Predictions of a model fitted to DFT.

CrMn₃O₆ [R3̄, no. 148] / ML-r2SCAN+U / phonon free energy Fph(1000 K): -185 meV/atom
TaZn12 [Im-3] / ML-DFT-r2SCAN / phonon free energy Fph(1000 K): -441 meV/atom
AuSe2 [R3m] / ML-r2SCAN+rVV10 / phonon free energy Fph(1000 K): -489 meV/atom
AgHo₁₀LiS₁₆ [C2/c, no. 15] / ML-DFT-r2SCAN / phonon free energy Fph(1000 K): -389 meV/atom
ZnRb₂O₂ [Ibam, no. 72] / ML-DFT-r2SCAN / phonon free energy Fph(1000 K): -399 meV/atom
SnCdCu₂Te₂Se₂ [Fmm2, no. 42] / ML-r2SCAN+rVV10 / phonon free energy Fph(1000 K): -487 meV/atom
gadolinium arsenate [P2₁/c, no. 14] / ML-DFT-r2SCAN / phonon free energy Fph(1000 K): -217 meV/atom
ordered Sr₀.₄Ca₀.₆Te [Cmmm, no. 65] / ML-DFT-r2SCAN / phonon free energy Fph(1000 K): -493 meV/atom
InNaH₄ [Pnma, no. 62] / ML-DFT-r2SCAN / phonon free energy Fph(1000 K): -146 meV/atom
BaIn2SiSe6 [P1] / ML-DFT-r2SCAN / phonon free energy Fph(1000 K): -466 meV/atom
TaSrTlSe₄ [P2₁2₁2₁, no. 19] / ML-DFT-r2SCAN / phonon free energy Fph(1000 K): -528 meV/atom
K3AuGe4 [Pmmn] / ML-DFT-r2SCAN / phonon free energy Fph(1000 K): -509 meV/atom
Y₂LiSbAsO₈ [P1̄, no. 2] / ML-DFT-r2SCAN / phonon free energy Fph(1000 K): -214 meV/atom
Ir₃Sn₇CuGdSr₃ [Cmcm, no. 63] / ML-DFT-r2SCAN / phonon free energy Fph(1000 K): -493 meV/atom
Sc₂MoNiO₆ [P2₁/c, no. 14] / ML-r2SCAN+U / phonon free energy Fph(1000 K): -202 meV/atom
magnesium nitrate [P2₁/c, no. 14] / ML-r2SCAN+rVV10 / phonon free energy Fph(1000 K): -133 meV/atom
Zn₄NbTa₃F₄ [C2/m, no. 12] / ML-DFT-r2SCAN / phonon free energy Fph(1000 K): -358 meV/atom
Be4CdS5 [P3m1] / ML-DFT-r2SCAN / phonon free energy Fph(1000 K): -223 meV/atom
In₂BeTe₂Se₂ [P1, no. 1] / ML-r2SCAN+rVV10 / phonon free energy Fph(1000 K): -435 meV/atom
GaCaLaSrO₅ [Cm, no. 8] / ML-DFT-r2SCAN / phonon free energy Fph(1000 K): -275 meV/atom
DyCsSe₂ [R3̄m, no. 166] / ML-DFT-r2SCAN / phonon free energy Fph(1000 K): -512 meV/atom
CoKBr₃ [Pm3̄m, no. 221] / ML-r2SCAN+U / phonon free energy Fph(1000 K): -530 meV/atom
Rb3VO3S [P21/m] / ML-DFT-r2SCAN / phonon free energy Fph(1000 K): -380 meV/atom
Al₅NiS₈ [P2/m, no. 10] / ML-DFT-r2SCAN / phonon free energy Fph(1000 K): -275 meV/atom